formula, symmetry, method, static dielectric constant
tripotassium antimonide, Fm-3m, ML-r²SCAN, 16.7
O4 Sc2 Zn1, C2/m, ML-r2SCANh, 20.2
La3HfAuS7, P1, ML-r²SCAN, 20.4
F7 Pb1 Y1, P-1, ML-r2SCAN and r2SCAN+rVV10, 8.2
Cl1 Nd1 O3 Sn1, C2/m, ML-r2SCANh, 11.5
Cr5Fe4Si15Te24S8, P-1, ML-r2SCAN+U and HSE06, 11.7
B2 Ca4 O23 Si8, P1, ML-r²SCAN, 6.44
LaMnF6, P21/m, ML-r2SCAN+U and HSE06, 10.0
As1 Ba1 Na1 S3, C2/m, ML-r²SCAN, 11.1
Cu2 Ga1 In1 S4, I-42m, ML-r²SCAN, 10.8
Nb1 Se4 Y1, C2/c, ML-r²SCAN, 20.8
As1 Cu3 Na3 O2 P1 S6, I-4, ML-r²SCAN, 9.8
vanadium dioxide fluoride, Cc, ML-r²SCAN, 29.9
Ca1 O6 U2, P-1, ML-PBEsol+U, 21.7
RbFe(HPO3)2, P63mc, "ML-r2SCAN+U, with HSE06's ε∞", 7.5
Ge1 K2 Na2 Se4, P21, ML-r²SCAN, 8.2